# Neural-network predictions for possibly hypothetical materials (not calculations)

Calculations on NiZrSe5 (I4/mmm, No. 139) with ML-r2SCAN+rVV10 yield a formation enthalpy of -0.71 eV per atom. With ML-hybrid DFT (HSE06), we obtain for Rb4Sc4Si3Ge (P-1) a formation enthalpy of -0.36 eV per atom. Calculations on Cs6Si10As4Ir8W (Pmma, No. 51) with ML-DFT-PBEsol yield a formation enthalpy of -0.48 eV per atom. With ML-DFT (r2SCAN), we obtain for La2ScIn2Ru (Pmma, No. 51) a formation enthalpy of -0.58 eV per atom. Calculations on Ca6H2C (P21/c) with ML-DFT (r2SCAN) yield a formation enthalpy of -0.20 eV per atom. With ML-r2SCAN+rVV10, we obtain for CsTiTe (P4/nmm, No. 129) a formation enthalpy of -0.82 eV per atom. Calculations on Ti3Fe2Al3 (Immm, No. 71) with ML-DFT (r2SCAN) yield a formation enthalpy of -0.31 eV per atom. Calculations on Ir4PbBi3 (I4/mcm, No. 140) with ML-DFT (r2SCAN) yield a formation enthalpy of 0.19 eV per atom. With ML-hybrid DFT (HSE06), we obtain for SrAl2As2O7 (R32) a formation enthalpy of -2.41 eV per atom. Calculations on YCuS2 (P2/m) with ML-r2SCANh yield a formation enthalpy of -1.66 eV per atom. Calculations on Mn3InGaAs4 (Cmmm, No. 65) with ML-r2SCAN+rVV10 yield a formation enthalpy of -0.27 eV per atom. Calculations on C16H12N4O4Zn (C2/c) with ML-DFT (r2SCAN) yield a formation enthalpy of -0.24 eV per atom. With ML-r2SCANh, we obtain for NaCa3Mn4Nb2In2O19 (P1) a formation enthalpy of -2.47 eV per atom. With ML-DFT (r2SCAN), we obtain for Rb5Tl9 (P-62m) a formation enthalpy of -0.19 eV per atom. With ML-r2SCAN+U, we obtain for NaNd2FeO6 (Cm, No. 8) a formation enthalpy of -2.60 eV per atom. With ML-DFT (r2SCAN), we obtain for Dy2Tl2GeSeS8 (P3m1, No. 156) a formation enthalpy of -0.99 eV per atom. Calculations on Y5AsTe4 (I4/mmm, No. 139) with ML-r2SCAN+rVV10 yield a formation enthalpy of -1.62 eV per atom. With ML-DFT (r2SCAN), we obtain for K4RbNa7Ag12P8 (R-3m, No. 166) a formation enthalpy of -0.34 eV per atom. Calculations on Y3IrIn (Fmmm, No. 69) with ML-DFT (r2SCAN) yield a formation enthalpy of -0.67 eV per atom. Calculations on Gd2NiPtO6 (P21/c) with ML-DFT (r2SCAN) yield a formation enthalpy of -2.34 eV per atom. With ML-r2SCAN+rVV10, we obtain for Ca3Ag3Sn5 (P-43m, No. 215) a formation enthalpy of -0.39 eV per atom. With ML-DFT (r2SCAN), we obtain for Nb15Al3Sn2 (P2/m, No. 10) a formation enthalpy of -0.19 eV per atom. With ML-DFT (r2SCAN), we obtain for CrMnC (C2/m, No. 12) a formation enthalpy of 0.02 eV per atom. Calculations on LiMg2Ge4N7 (P2_1, No. 4) with ML-hybrid DFT (HSE06) yield a formation enthalpy of -0.49 eV per atom. Calculations on Sr2Pt2O7 (Imma, No. 74) with ML-DFT (r2SCAN) yield a formation enthalpy of -1.57 eV per atom. With ML-r2SCAN+rVV10, we obtain for P4N3Cl11 (R3, No. 146) a formation enthalpy of -0.74 eV per atom. Calculations on SrMn2WO6 (P-1) with ML-r2SCAN+U+rVV10 yield a formation enthalpy of -2.42 eV per atom. Calculations on K2La2USe6 (C2/m, No. 12) with ML-r2SCAN+rVV10 yield a formation enthalpy of -1.91 eV per atom. Calculations on Sb2P2SO (P1, No. 1) with ML-DFT (r2SCAN) yield a formation enthalpy of -0.44 eV per atom. With ML-DFT (LDA), we obtain for V5Se8 (C2/m, No. 12) a formation enthalpy of -0.79 eV per atom. Calculations on HfNbGa13Ir3 (Im-3m, No. 229) with ML-DFT (LDA) yield a formation enthalpy of -0.34 eV per atom. With ML-DFT (r2SCAN), we obtain for AcPtMo3 (I4mm, No. 107) a formation enthalpy of -0.16 eV per atom.